compound & symmetry & case & method & result \\
\hline
Sr4Sc2TeO6 & Cmc2_1, no. 36 & - & ML-r2SCAN + spin-orbit coupling & conduction band spin-splitting energy 0.0 meV \\
Bi3GaO6 & Cmc21 & - & ML-r2SCAN+U & estimated band-gap deformation potential dE_g/d ln V 1.60 eV \\
ZnGeAsP & I2_12_12_1, no. 24 & at a temperature of 300 K & ML-r²SCAN & median heat-carrier speed 2.82 km/s \\
La6Sc4Co8O27 & P312 & - & ML-r²SCAN & zone-center wavenumber νLO of the highest longitudinal mode 722 cm-1 \\
La2MgGaTeS4 & C2/m, no. 12 & - & ML-r2SCAN+rVV10 & c-axis hole effective mass 0.94 m₀ \\
Ba2ScPaO6 & Fm-3m & - & ML-r²SCAN & electron effective mass mn* (density of states) 32 m₀ \\
Sc2BiN & R3m & - & ML-r²SCAN & Debye temperature TD 330 K \\
Na3CeNp2Se6 & C2/m, no. 12 & - & ML-r2SCAN+rVV10 shifted to the HSE06 gap & refractive index in the long-wavelength limit 2.40 \\
Y4TlAg3 & P4/mmm, no. 123 & - & ML-r²SCAN & −ε1/ε2 at 633 nm 0.19 \\
Rb2AcUTe4 & P2/m, no. 10 & - & ML-r2SCAN+rVV10 & crystal binding energy relative to isolated atoms 4.19 eV atom⁻¹ \\
rhombohedral Th3N4(0001)/tetragonal YSi2(001) interface & - & - & ML-r2SCAN+rVV10 & minimum distance across the interface d_min 1.75 Å \\
Y2FeSi3 & Pmma & - & ML-r²SCAN & vib. free energy (100 K) 39.7 meV/atom \\